Machine-learning estimates, not calculations

When a Zr3Te(110) [I-4]/LaOF(100) [P4/nmm] stack is calculated with ML-predicted r²SCAN+rVV10 (remark: this method failed a lab check: work of separation), the work of separation is 1.6 J/m². When Fm-3m Pd(110) on I4/mcm KInTe2(110) is calculated with ML-predicted r²SCAN+rVV10 (remark: this method failed a lab check: work of separation), the work of separation is 2.1 J/m². When a ZrSe2(0001) [P-3m1]/SrMg2As2(0001) [P-3m1] stack is calculated with ML-predicted r²SCAN+rVV10, the work of separation is 0.5 J/m². We ran ML-predicted r²SCAN+rVV10 on a Sr3P4(100) [Fdd2]/InP(100) [F-43m] stack and found that its work of separation is 1.6 J/m². We ran ML-predicted r²SCAN+rVV10 on a ZrGe(010) [Pnma]/TaSb2(20-1) [C2/m] stack and found that its work of separation is 1.9 J/m². When a MoO2(10-1) [P2_1/c]/Ag2F(10-10) [P-3m1] stack is calculated with ML-predicted r²SCAN+rVV10, the work of separation is 0.8 J/m². When a PrCd(100) [Pm-3m]/LiZn(111) [Fd-3m] stack is calculated with ML-predicted r²SCAN+rVV10, the work of separation is 1.5 J/m². We ran ML-predicted r²SCAN+rVV10 on a CoF2(110) [P4_2/mnm]/SnO2(110) [P4_2/mnm] stack and found that its work of separation is 2.1 J/m².